Properties predicted by machine learning for materials that may not exist (not simulated directly).

compound & symmetry & system & theory & κ$_{lat}$ without phonon-isotope scattering [W m-1 K-1] \\
\hline
CaRuO$_{5}$ & C2/m & at T = 300 K & ML-r²SCAN+U & 2.33 \\